Within ML-r²SCAN with HSE06 band edges, a BeCu/AlN(10$\bar{1}$0) Schottky junction (remark: this method failed a lab check) is found to have a barrier height Φ$_{Bp}$ of 2.79 eV.

LaNi$_{3}$ (#59) was studied in ML-r²SCAN, where its reflectivity (550 nm) equals 57.0 %.